Machine-learning estimates, not calculations

Crystal; Symmetry; Case; Method; Result
α-quartz silicon dioxide; -; pair made of a Ca dopant on a Si site and an Al dopant on a Si site (CaSi–AlSi); ML-estimated HSE06; E_b (isolated defects minus complex) for Al_Si^{-} + Ca_Si^{0} -> (Al_Si-Ca_Si)^{-} 0.98 eV
diamond cubic silicon; -; pair made of a Si self-interstitial and Ni in an interstitial position (Si_i–Ni_i); surrogate HSE06; E_b (isolated defects minus complex) for neutral pair from neutral constituents 0.79 eV
wurtzite aluminum nitride; P6_3mc; pair made of a Sb dopant on an Al site and a La dopant on an Al site (SbAl–LaAl); ML-predicted HSE06; E_b (isolated defects minus complex) for Fermi level at the conduction band minimum 0.59 eV
InGaZnO4 (IGZO); P2/m; pair made of a Re dopant on a Zn site and a Na dopant on a Ga site (ReZn–NaGa), chemically ordered alloy; ML-estimated HSE06; E_b (isolated defects minus complex) for neutral pair from neutral constituents 5.39 eV
m-hafnia; -; pair made of a missing Hf atom and a Ba dopant on a Hf site (VHf–BaHf); ML-predicted HSE06; E_b (isolated defects minus complex) for Ba_Hf^{0} + v_Hf^{0} -> (Ba_Hf-v_Hf)^{0} 2.66 eV
hexagonal gallium(III) nitride; -; pair made of a Re dopant on a Ga site and an O dopant on a N site (ReGa–ON); estimated HSE06; E_b (isolated defects minus complex) for neutral pair from neutral constituents 1.11 eV
4H-SiC; P63mc; Cl on C's site next to Ti on Si's site; ML-predicted HSE06; E_b (isolated defects minus complex) for Cl_C^{+} + Ti_Si^{0} -> (Cl_C-Ti_Si)^{+} 1.56 eV
HfZrO4 (HZO); Pc; pair made of K in an interstitial position and a La dopant on a Zr site (K_i–La_Zr), chemically ordered alloy; surrogate HSE06; E_b (isolated defects minus complex) for Fermi level at the host's own trapped hole's level -0.01 eV